Neural-network predictions for materials that may not exist (not first-principles results):

ML-DFT (r2SCAN) gives the rhombohedral CuScSe₂(0001) surface in R-3m a VBM depth below vacuum of 5.08 eV.
ML-r2SCAN+rVV10 gives the (0001) surface of BaSe2O6F2 in P-3 a VBM depth below vacuum of 8.29 eV.